These calculated values have been blurred a little, so none is exact.

For the ΔΦ<sub>Bn</sub> of C for Ge in the film (site 17, with 5 Ti, 1 Ge and 3 Si as neighbours) at a contact of amorphous Ti0.50(Si,Ge)0.50 on Si0.5Ge0.5, wide sample 3, approximate HSE06 + SOC yields 0.03 eV.
In approximate HSE06, the E<sub>seg</sub> (relative to bulk In<sub>0.25</sub>Ga<sub>0.75</sub>N) associated with B in place of Ga or In at the interface of In0.25Ga0.75N on GaN(0001) (2.85×10¹⁴ per cm²) is about -0.11 eV.
Result for vacancy-assisted diffusion of substitutional Co on Rh sites in rhodium (Rh), approximate r²SCAN level, formation energy of a vacancy: 1.64 eV.
Checked the approximate r²SCAN unrelaxed work of separation for crystalline Nb3Ru on amorphous HfO2 with 2 O/nm² between them (remark: a learned potential made the glass) and got 3.31 J m⁻².
Based on approximate HSE06, the energy barrier for migration within the (0 0 1) plane for diffusion of interstitial In in boron nitride (BN) (P6<sub>3</sub>/mmc, hexagonal, 1+ charge state) is estimated at about 0.23 eV.
